These calculated values have been blurred a little, so none is exact

HfO2 (space group Pca21), La on Hf's site next to a vacancy of O | approximate HSE06 | transition level above valence band (+1/0) 4.07 eV
wurtzite GaN (space group P63mc), Sn at a Ga site beside Cd in place of one Ga atom | approximate HSE06 | thermodynamic +1/0 level above the valence band -0.1 eV
Hf0.5Zr0.5O2 in hafnia's polar orthorhombic form, with Hf and Zr in alternate (001) planes, La on Zr's site next to interstitial H | approximate HSE06 (remark: the host may rearrange around La_Zr–H_i(+2)) | +2/+1 thermodynamic level (from VBM) 0.3 eV